Rough figures, taken from calculations and perturbed at random

Ge on Si's site next to interstitial C in 4H-SiC [P63mc] was studied in approximate HSE06 hybrid DFT, where its E(+/0) - E_VBM equals 2.04 eV. A Si–Zn defect pair (Si_Al–Zn_Al) in alpha-Al2O3 was studied in approximate HSE06 hybrid DFT (remark: some electrons of Si_Al–Zn_Al(-4) may be the host's own; Si_Al–Zn_Al(-4) may not be converged), where its E(2-/4-) - E_VBM equals 8.18 eV. A vacancy–vacancy defect pair (v_Ga–v_N) in wurtzite GaN [P63mc] was studied in approximate HSE06 hybrid DFT (remark: a lower state of v_Ga–v_N(+2) may be missing), where its E(2+/+) - E_VBM equals 0.82 eV. A F–F defect pair (F_O–F_O) in wurtzite BeO [P63mc] was studied in approximate HSE06 hybrid DFT (remark: F_O–F_O(-3) may not be converged), where its E(2-/3-) - E_VBM equals 8.38 eV. Within approximate HSE06 hybrid DFT, an As–Be defect pair (As_Ga–Be_Ga) in zincblende GaAs [F-43m] is found to have an E(0/-) - E_VBM of 1.29 eV. A Ca–W defect pair (Ca_Hf–W_Hf) in monoclinic HfO2 [P21/c] was studied in approximate HSE06 hybrid DFT (remark: the host may rearrange around Ca_Hf–W_Hf(+2)), where its E(2+/0) - E_VBM equals 0.81 eV. A vacancy–H defect pair (v_Ge–H_i) in diamond-cubic Ge [Fd-3m] was studied in approximate HSE06 hybrid DFT (remark: at or just beyond a band edge in HSE06), where its E(+/0) - E_VBM equals -0.07 eV. Within approximate HSE06 hybrid DFT, a Mg–H defect pair (Mg_Si–H_i) in low quartz (SiO2) (remark: the host may rearrange around Mg_Si–H_i(+1)) is found to have an E(+/0) - E_VBM of 1.71 eV. An Y–H defect pair (Y_La–H_i) in A-La2O3 was studied in approximate HSE06 hybrid DFT, where its E(+/-) - E_VBM equals 3.58 eV. A B–C defect pair (B_Al–C_N) in wurtzite AlN was studied in approximate HSE06 hybrid DFT, where its E(0/-) - E_VBM equals 1.74 eV. Within approximate HSE06 hybrid DFT, a Si–vacancy defect pair (Si_Hf–v_Hf) in monoclinic ordered Hf0.5Zr0.5O2 [Pc] (an ordered alloy) (remark: Si_Hf–v_Hf(+1) can rearrange into a lower defect; the host may rearrange around Si_Hf–v_Hf(+1); a lower state of Si_Hf–v_Hf(+1) may be missing; the host may rearrange around Si_Hf–v_Hf(0)) is found to have an E(+/0) - E_VBM of 1.02 eV. Within approximate HSE06 hybrid DFT, a Ge–O defect pair (Ge_Ga–O_i) in monoclinic Ga2O3 is found to have an E(2+/+) - E_VBM of 0.6 eV.